Properties predicted by machine learning for known or invented materials

| Formula | Method | Remark | Result |
|---|---|---|---|
| cubic TbNiSb(110)/cubic ZnSe₂(100) heterojunction | ML-r²SCAN+rVV10 with HSE06 band edges | 4f levels left out | valence band step from ZnSe₂ to TbNiSb 0.5 eV |
| matlockite-type PbBrF(001)/orthorhombic CaNb₂O₄(100) heterojunction, fit 2 | ML-r²SCAN+rVV10 with HSE06 band edges | - | valence band step from CaNb₂O₄ to PbBrF -3.2 eV |
| tetragonal Cu₂ZnSnSe₄(100)/cubic PbS(100) heterojunction | ML-r²SCAN+rVV10 with HSE06 band edges | - | valence band step from PbS to Cu₂ZnSnSe₄ -0.7 eV |
| hexagonal GaN(10-10)/rhombohedral YI₃(0001) heterojunction | ML-r²SCAN+rVV10 with HSE06 band edges | - | valence band step from YI₃ to GaN 0.6 eV |